Approximate values: calculated results with some random noise added.

Note that the approximate r²SCAN pair binding energy ((Ge_Si–H_i)^{-1} from Ge_Si^{0} + H_i^{-1}, positive if bound) for Ge on Si's site next to interstitial H in alpha-quartz SiO2 (P3221) is about 0.75 eV.
Next is a boron substitutional on silicon paired with a boron substitutional on silicon in 4H-silicon carbide (P6_3mc, No. 186), where approximate HSE puts the pair binding energy ((B_Si–B_Si)^{-1} from B_Si^{-1} + B_Si^{0}, positive if bound) at 0.38 eV.
For a fluorine substitutional on oxygen paired with a nitrogen substitutional on oxygen in cubic magnesium oxide (Fm-3m, No. 225), the pair binding energy ((F_O–N_O)^{+2} from F_O^{+1} + N_O^{+1}, positive if bound) expected from approximate HSE is about -0.5 eV.
The pair binding energy ((As_Si–P_Si)^{0} from As_Si^{-1} + P_Si^{+1}, positive if bound) for an arsenic substitutional on silicon paired with a phosphorus substitutional on silicon in alpha-quartz silica (P3_221, No. 154) (remark: the host may rearrange around As_Si–P_Si(0)), according to approximate r²SCAN, is about 1.68 eV.
Approximate HSE | a gallium substitutional on aluminum paired with a magnesium substitutional on aluminum in w-aluminum nitride | pair binding energy ((Ga_Al–Mg_Al)^{-1} from Ga_Al^{0} + Mg_Al^{-1}, positive if bound) | -0.06 eV
In the approximate HSE description of a tin substitutional on hafnium paired with a copper interstitial in monoclinic hafnium oxide, the pair binding energy ((Sn_Hf–Cu_i)^{+1} from Sn_Hf^{0} + Cu_i^{+1}, positive if bound) is 0.15 eV.
Going by approximate HSE, the pair binding energy ((P_N–Sc_Ga)^{0} from P_N^{0} + Sc_Ga^{0}, positive if bound) for a phosphorus substitutional on nitrogen paired with a scandium substitutional on gallium in α-gallium nitride should be -0.11 eV.
For a sulfur substitutional on oxygen paired with a titanium substitutional on gallium in monoclinic gallium oxide, the approximate HSE pair binding energy (EF at midgap, positive if bound) is -0.52 eV.
Estimated pair binding energy ((F_O–Mg_Al)^{+1} from F_O^{+1} + Mg_Al^{0}, positive if bound) for a fluorine substitutional on oxygen paired with a magnesium substitutional on aluminum in sapphire (alumina) (approximate PBE0): about 0.88 eV.
